{"compound": "ZnAuSc2", "space_group": "#225", "method": "ML-r2SCAN meta-GGA", "formation enthalpy [eV per atom]": -0.65}